ML estimates for materials that may not exist:

| formula | functional | contact potential V_c [eV] |
|---|---|---|
| LaSe(100)/AlB2(10-12) interface | ML-r2SCAN+rVV10 | -2.71 |
| V(100)/ThRh3(100) interface, coincidence cell 2 | ML-r2SCAN+rVV10 | -0.99 |
| YPd3(100)/Pd5B2(100) interface | ML-r2SCAN+rVV10 | 0.03 |
| SrPd5(0001)/InTe(110) interface | ML-r2SCAN+rVV10 | 0.64 |
| Ta3AlC2(0001)/Nb3Si2(100) interface, coincidence cell 3 | ML-r2SCAN+rVV10 | 1.50 |
| TiN(100)/TiO(20-1) interface | ML-r2SCAN+rVV10 | 0.11 |
| Pt(100)/CoPt(001) interface, coincidence cell 4 | ML-r2SCAN+rVV10 | 1.19 |
| P4/nmm ZrSiSe(001) on Fm-3m NiSi2(110) | ML-r2SCAN+rVV10 | 0.10 |
| Cu3Al(021)/Nb3Au(110) interface | ML-r2SCAN+rVV10 | 0.61 |
| CuSe2(101)/Nb2AlC(0001) interface | ML-r2SCAN+rVV10 | 0.36 |
| P63/mmc AlTi4N3(0001) on P6/mmm NbB2(10-11) | ML-r2SCAN+rVV10 | 0.49 |
| Fm-3m LaS(100) on Fm-3m Ca(110) | ML-r2SCAN+rVV10 | -0.84 |
| LaRh2(110)/CuAl2(110) interface | ML-r2SCAN+rVV10 | -0.65 |
| Im-3m Nb(110) on I4/mcm Cr5B3(101), fit 3 | ML-r2SCAN+rVV10 | -0.18 |
| NbAs2(20-1)/TiTc(110) interface | ML-r2SCAN+rVV10 | 0.48 |
| RuAl(111)/Ni3B(010) interface | ML-r2SCAN+rVV10 | -0.26 |
| CuAl2(110)/Cr3C(010) interface | ML-r2SCAN+rVV10 | -0.11 |
| ZrSi2(021)/HgIn(01-12) interface | ML-r2SCAN+rVV10 | 0.85 |
| NbPd3(112)/Cu3Au(110) interface, coincidence cell 2 | ML-r2SCAN+rVV10 | 0.42 |
| Co2AlSi2(0001)/PtSe2(0001) interface | ML-r2SCAN+rVV10 | 0.13 |
| Ti2C(100)/Hf3AlN(010) interface | ML-r2SCAN+rVV10 | -0.38 |
| SiTe2(01-11)/MgAu(100) interface | ML-r2SCAN+rVV10 | 0.64 |
| HfN(100)/SrNbO3(010) interface | ML-r2SCAN+rVV10 | 0.16 |
| Mg(0001)/Y2BiO2(001) interface | ML-r2SCAN+rVV10 | -0.74 |